Estimated by a model fitted to DFT

crystal & symmetry & case & functional & remark & result \\
\hline
wurtzite GaN & P63mc & Cu_i-N_i pair & ML-predicted HSE06 & - & charge-conserving binding energy for Cu_i(+1) + N_i(-1) → Cu_i–N_i(0) 1.64 eV \\
ceria (CeO2) & Fm-3m & Zn occupying one Ce site with the B-on-Ce substitution as its nearest neighbour & ML-predicted HSE06 & shallow levels aren't counted & 0/-1 level below the conduction band minimum 2.43 eV \\
tetragonal SrTiO3 & I4/mcm & Ge replacing a Sr atom paired with Re on the Ti site & estimated HSE06 & - & fixed-charge binding energy for Ge_Sr(0) + Re_Ti(+1) → Ge_Sr–Re_Ti(+1) 0.24 eV \\
β-Ga2O3 & - & Ca_Ga substitutional defect and the Ga vacancy on neighbouring sites & estimated HSE06 & - & fixed-charge binding energy (q = +1) 1.48 eV \\
rutile SnO2 & P42/mnm & nearest-neighbor pair of Ti replacing a Sn atom and substitutional Nb on the Sn sublattice & ML-predicted HSE06 & shallow levels aren't counted & energy of the +2/+1 transition above the valence band top 0.09 eV \\
diamond-cubic Ge & Fd-3m & nearest-neighbor pair of a N atom at an interstitial site and an extra, interstitial Cl atom & ML-estimated HSE06 & shallow levels aren't counted & position of the +2/0 level above the VBM 0.03 eV \\
hexagonal La2O3 & - & Si substituting for La adjacent to substitutional Mo on the La site & ML-estimated HSE06 & shallow levels aren't counted & transition level above valence band (+4/+3) 2.29 eV \\
zinc-blende GaP & - & complex of S in place of one P atom and a Mn atom at an interstitial site & ML-HSE06 & shallow levels aren't counted & ε(+1/0) − E_V 1.74 eV \\